Surrogate-model predictions for real and hypothetical materials (not calculations)

We ran ML-DFT (PBEsol) on orthorhombic Yb₂Au₃In₅ (Cmc2₁) and found that its resistivity at 300 K is 33.3 μΩ cm.
When orthorhombic Mg₃AlInGe₃ (Pnma) is calculated with ML-r2SCAN meta-GGA, the resistivity at 300 K is 66 μΩ cm.
When trigonal La₂Sc₃Al₅Fe₃Ag (P3̄m1) is calculated with ML-r2SCAN meta-GGA, the resistivity at 300 K is 93 μΩ cm.
When tetragonal Zr₅S₄ (I4/m) is calculated with ML-r2SCAN meta-GGA, the resistivity at 300 K is 106 μΩ cm.
When cubic Ti₁₀NbTl₃Sn₂ (Pm3̄m) is calculated with ML-r2SCAN meta-GGA, the resistivity at 300 K is 116 μΩ cm.
We ran ML-PBEsol with spin–orbit coupling on orthorhombic HgBi₂ (Cmcm) and found that its resistivity at 300 K is 37.7 μΩ cm.
When tetragonal Y₇Zn₆Ge₂RuPt (I4̄m2) is calculated with ML-r2SCAN meta-GGA, the resistivity at 300 K is 93 μΩ cm.
We ran ML-r2SCAN meta-GGA on AlAu2 (Imma) and found that its resistivity at 300 K is 10.5 μΩ cm.
We ran ML-r2SCAN meta-GGA on cubic Zr₄U₃Ti₁₂Si₁₄ (Pm3̄) and found that its resistivity at 300 K is 113 μΩ cm.
We ran ML-r2SCAN meta-GGA on orthorhombic Sr₅Mg₆ZnNiRu₃ (Cmcm) and found that its resistivity at 300 K is 45.5 μΩ cm.
We ran ML-DFT (PBEsol) on tetragonal Te₃Pt₂Rh₂S₃ (P4mm) and found that its resistivity at 300 K is 41.0 μΩ cm.
When tetragonal BaCaAu (P4/ncc) is calculated with ML-r2SCAN meta-GGA, the resistivity at 300 K is 61 μΩ cm.